Values estimated by a neural network for materials that may not exist (not first-principles results):

We ran ML-r2SCAN on a (103) slab of tetragonal Al5LiS8 [P-42m, #111] and found that its ionization energy is 6.46 eV. When orthorhombic Pd3CoAs2 [Ibam, #72] is calculated with ML-r2SCAN, the predicted energy band gap is 0.00 eV. We ran ML-r2SCAN with HSE06 band edges on V_In in tetragonal ordered InAs0.25P0.75 [I-42m, #121] (at the allowed chemical potentials that minimize its formation energy) (remark: further charges may be stable) and found that its formation energy with the Fermi level at midgap is 2.61 eV. We ran ML-r2SCAN+rVV10 with HSE06 band edges on S on Zn's site in HgZn3S4 [P-43m] (in the growth that favours it most) (remark: further charges may be stable) and found that its formation energy with the Fermi level at midgap is 2.14 eV. We ran ML-PBEsol on a (130) slab of tetragonal BeMo4Ge4 [I4/m, #87] and found that its γ_surf is 1.73 J/m². When Sc5Si3 deposited on Si(111), with Mg segregation is calculated with ML-r2SCAN, the interfacial energy per unit area (γ_int) is 0.63 J/m². We ran ML-r2SCAN with HSE06 band edges on V3Rh deposited on Si(111), with Pt segregation (remark: this method failed a lab check) and found that its Schottky barrier to the conduction band is 0.60 eV. When Sm2InGe2 [P4/mbm] is calculated with ML-r2SCAN, the E_form is -0.82 eV atom⁻¹. We ran ML-r2SCAN+rVV10 on a (31-1) slab of monoclinic Ac2CoO4 [C2/m, #12] and found that its ionization energy is 3.66 eV. When trigonal Ga6ZnCa2 [P-3m1, #164] is calculated with ML-r2SCAN, the E_form is -0.38 eV atom⁻¹. We ran ML-r2SCAN+rVV10 with HSE06 band edges on a film of Tl(0001) on ZrO2-terminated BaZrO3(001) and found that its Schottky barrier to the conduction band is 1.48 eV. We ran ML-HSE06 on a (100) slab of monoclinic Ga2NiS4 [C2, #5] (from the bulk band edges) and found that its ionization energy is 6.94 eV.